These calculated values have been blurred a little, so none is exact

Q: What does approximate hybrid DFT (HSE06) give for a complex of a Sr atom occupying a Hf lattice site and a vacant O site in monoclinic HfO₂ (remark: the host may rearrange around Sr_Hf(0))?
A: The pairing energy for neutral pair from neutral constituents (isolated defects minus complex) is 7.59 eV.